Estimates from a network trained on simulations (not simulated directly)

LaWSbO6 (P21/c) by ML-r²SCAN -> electron effective mass 3.4 electron masses
C₈H₈N₁₈O₈ (P-1) by ML-r2SCAN+rVV10 -> electron effective mass 12.7 electron masses
Ce₇AsCl₄₈F₁₆ (R-3m) by ML-r2SCAN+rVV10 -> electron effective mass 30 electron masses
Al₅Ga₂Bi₉O₂₄ (Amm2) by ML-r²SCAN -> electron effective mass 0.48 electron masses
C₆H₆I₂N₂O (P-1) by ML-r2SCAN+rVV10 -> electron effective mass 3.6 electron masses
Hf15SiO32 (I-42m) by ML-r²SCAN -> electron effective mass 2.21 electron masses
HgAs2O6 (P-31m) by ML-r2SCAN, without spin-orbit coupling, over all directions -> electron effective mass 0.240 electron masses
CsPuF₆ (R-3) by ML-r²SCAN -> electron effective mass 40 electron masses
Cs₃VO(CO₃)(O₂)₂ (Cm) by ML-r²SCAN -> electron effective mass 14.7 electron masses
Cd₂NdPuO₆ (P2₁/c) by ML-r²SCAN -> electron effective mass 15.1 electron masses
Sr3P2 (P-3m1) by ML-r2SCAN+rVV10 -> electron effective mass 0.52 electron masses
C₂₄H₃₀CdTa₄O₁₀S₂ (C2) by ML-r2SCAN+rVV10 -> electron effective mass 11.3 electron masses
Zr₆Cr₂Mo₄O₂₁ (P4/nbm) by ML-r2SCAN+U -> electron effective mass 3.2 electron masses
Nd3O2Br5 (Pnma) by ML-r2SCAN+rVV10 -> electron effective mass 2.11 electron masses
NiTi(PO4)2 (P21/m) by ML-r²SCAN -> electron effective mass 13.5 electron masses
Sr₆Zr₃Zn₄Cd₄Se₂₀ (P1) by ML-r²SCAN -> electron effective mass 1.32 electron masses